Approximate values: calculated results with some random noise added.

If you need the unrelaxed W_sep for AuSb on an a-ZrO₂ substrate (remark: a learned potential made the glass), approximate r²SCAN gives 0.6 J/m².
We consider a titanium substitutional on hafnium paired with a nitrogen interstitial defect (Ti_Hf–Nᵢ) in monoclinic hafnia (P2₁/c) (remark: Ti_Hf–N_i(+5) may not be converged; Ti_Hf–N_i can rearrange into a lower defect), for which the approximate HSE Ec − ε(5+/3+) is 5.32 eV.
The predicted dopant segregation energy (interface minus Si bulk) for Al substituting for Si at the interface between GaP and the Si(001) substrate (0.84×10¹⁴ atoms/cm²), using approximate r²SCAN, is -1.0 eV.
For SiC(110) [F-43m] on SrO(100) [Fm-3m], the approximate r²SCAN+rVV10 with HSE06 band edges hole barrier from SiC into SrO is about 0.5 eV.
Note that the approximate HSE pair binding energy (positive means attraction) for neutral pair from neutral constituents for Li on Ga's site next to Ti on Ga's site in beta-Ga2O3 (C2/m) is 3.5 eV.
Entry for a carbon substitutional on aluminum paired with a magnesium substitutional on aluminum (C_Al–Mg_Al) in sapphire (aluminum oxide): approximate HSE Ec − ε(2+/+) = 7.5 eV.
For Ga migration by the vacancy mechanism in TiO2 (I41/amd, anatase, on Ti's site, paired with a vacancy of Ti, charge -5) (remark: The guest and the vacancy have formal charges of one sign, so they may repel, and be kept together only by the definition), the upper-bound migration barrier for 3D percolation expected from approximate r²SCAN is about 1.85 eV.
Within approximate HSE, the ε(2+/0) − Ev for a sulfur substitutional on phosphorus paired with a phosphorus-site vacancy (S_P–V_P) in gallium phosphide (remark: the host may rearrange around S_P–v_P(0); S_P–v_P can rearrange into a lower defect) comes to 0.84 eV.
For the electron barrier from MoSSe into InOCl for a vertical InOCl/MoSSe heterostructure of monolayers, the approximate r²SCAN+rVV10 with HSE06 band edges value is -0.9 eV.
The approximate r²SCAN+rVV10 with HSE06 band edges prediction for the ΦBp of La₂BiO₂(103) [I4/mmm] deposited on CaGa₂As₂(10-14) [R-3m] (remark: this method failed a lab check: a barrier's change between two metals on one substrate) is about -0.3 eV.
Going by approximate HSE, the pair binding energy (positive means attraction) for neutral pair from neutral constituents for a gallium substitutional on zirconium paired with a hafnium substitutional on zirconium (Ga_Zr–Hf_Zr) in baddeleyite (zirconium dioxide) should be 0.30 eV.
Entry for a carbon substitutional on oxygen paired with a hydrogen interstitial defect (C_O–Hᵢ) in beta-gallium(III) oxide (C2/m): approximate r²SCAN metastable ε(3+/2+) − Ev = about 1.90 eV.
In the approximate r²SCAN (VASP, relaxed) description of a substitutional sulfur impurity at the amorphous-Ti₀.₅₀Ge₀.₅₀-on-Ge contact (sample 2, atomic plane 2, Ge site 3, first shell of 1 Ti and 4 Ge), the electron injection barrier shift is about -0.26 eV.
The predicted unrelaxed work of adhesion for HfSe₂ monolayer on an Ag(110) electrode, using approximate r²SCAN+rVV10, is about 0.74 J/m².
With exchange and correlation described by approximate HSE, the barrier to long-range migration in three dimensions for fluorine diffusing interstitially in aluminum arsenide (q = -1) is about 1.3 eV.
The approximate r²SCAN prediction for the diffusion barrier in the (0 1 0) plane (upper limit) of As migration by the interstitial mechanism in HfZrO4 (Pc, ordered ferroelectric, charge +5) is 3.24 eV.
For a phosphorus substitutional on sulfur paired with a sulfur-site vacancy (P_S–V_S) in 2H-molybdenum disulphide (P6₃/mmc), the ε(0/-) − Ev expected from approximate HSE is about 0.32 eV.
